Estimated by a model fitted to DFT

zinc-blende InP, complex of Ga occupying one P site and C on the In sublattice at nearest-neighbour separation / ML-HSE06 (remark: shallow levels aren't counted) / +3/+2 ionization level above the VBM: 0.15 eV
polar orthorhombic HfO2, La on Hf's site next to interstitial Fe / estimated HSE06 (remark: shallow levels aren't counted) / ε(0/-1) − E_V: 3.8 eV
wurtzite GaN (space group P63mc), Ti on Ga's site next to interstitial Co / ML-HSE06 (remark: shallow levels aren't counted) / +3/+2 thermodynamic level below the CBM: 2.41 eV
θ-Al2O3, Li in place of one Al atom paired with a vacant O site / ML-HSE06 / binding energy (positive if they attract) (Li_Al(0) + v_O(+2) → Li_Al–v_O(+2)): 1.17 eV
zinc-blende GaAs, Mo_Ga substitutional defect and the Mn interstitial side by side / ML-estimated HSE06 / equilibrium binding energy at mid-gap: 0.61 eV
germanium, complex of an Ag_Ge substitution and a N_Ge substitution / ML-estimated HSE06 (remark: shallow levels aren't counted) / -1/-2 thermodynamic level below the CBM: 0.03 eV
InGaZnO4 (space group P2/m), Hf substituting for Ga next to K substituting for Zn, an ordered alloy / ML-HSE06 / binding energy for Hf_Ga(+1) + K_Zn(0) → Hf_Ga–K_Zn(+1): 0.22 eV
α-SnO (space group P4/nmm), Mg_Sn-Te_O complex / estimated HSE06 / binding energy when E_F lies at mid-gap: 0.42 eV
zinc-blende SiGe (space group F-43m), H_Ge substitution beside substitutional B on the Ge sublattice, an ordered alloy / ML-estimated HSE06 / binding energy (positive if they attract) (Fermi level at mid-gap): -0.33 eV
monoclinic ZrO2 (space group P21/c), Nb on Zr's site next to interstitial vanadium (V, which isn't a vacancy) / ML-estimated HSE / E_bind (positive means attraction) for (Nb_Zr–vanadium_i)^{×} formed from Nb_Zr^{×} + vanadium_i^{×}: 0.59 eV
zircon (ZrSiO4), 1NN complex of the F-on-O substitution with substitutional K on the Zr site / ML-HSE06 (remark: shallow levels aren't counted) / location of ε(-2/-4) above the valence band edge: 6.4 eV
2H-MoS2 (space group P63/mmc), nearest-neighbor pair of a N_i interstitial and a Ca atom occupying a Mo site / ML-HSE06 (remark: shallow levels aren't counted) / position of the 0/-1 level above the VBM: 0.33 eV
CdTe (space group F-43m), La interstitial in charge state +3, zinc-blende / ML-r2SCAN / migration energy: 1.24 eV
β-Ga2O3, nearest-neighbor pair of a Ga interstitial and Mo on the Ga site / ML-HSE06 / binding energy with pair and constituents neutral: 0.76 eV
silicon, interstitial sodium beside a Mn_i interstitial / surrogate HSE06 (remark: shallow levels aren't counted) / +1/0 thermodynamic level (from VBM): 1.06 eV
beta-Si3N4, Cd on Si's site next to Hf on Si's site / ML-HSE06 (remark: shallow levels aren't counted) / thermodynamic 0/-1 level above the valence band: 0.94 eV
rutile SnO2 (space group P42/mnm), complex of N substituting for O and an interstitial Be atom at nearest-neighbour separation / ML-HSE06 / defect-pair binding energy for N_O(-1) + Be_i(+2) → N_O–Be_i(+1): 1.84 eV
wurtzite ZnO, Nb on Zn's site next to a vacancy of O / estimated HSE06 / complex binding energy, Nb_Zn(+1) + v_O(0) → Nb_Zn–v_O(+1): 0.16 eV
rock-salt MgO, B on interstitial sites with charge +1 / ML-predicted HSE06 / diffusion barrier: 2.26 eV
cubic In2O3, Cl_O-O_i pair / ML-estimated HSE06 / reaction energy gain for Cl_O(+1) + O_i(-2) → Cl_O–O_i(-1): 1.32 eV
HfZrO4 (space group Pc), complex of one B atom in place of a host Zr atom and substitutional K on the Zr site at nearest-neighbour separation, an ordered alloy / ML-predicted HSE06 (remark: shallow levels aren't counted) / -1/-2 level, VBM-referenced: 1.36 eV
4H-SiC (space group P63mc), N interstitial and Ga on the Si sublattice on neighbouring sites / ML-predicted HSE06 (remark: shallow levels aren't counted) / E_C − ε(+2/+1): 3.03 eV
cubic diamond (C), interstitial Cr next to interstitial Mn / ML-HSE06 (remark: shallow levels aren't counted) / transition level above valence band (+1/0): 3.71 eV
bixbyite Sc2O3, Cl interstitial paired with the N-on-O substitution at nearest-neighbour distance / estimated HSE06 / binding energy of the complex formed via N_O(0) + Cl_i(+1) → N_O–Cl_i(+1): 1.02 eV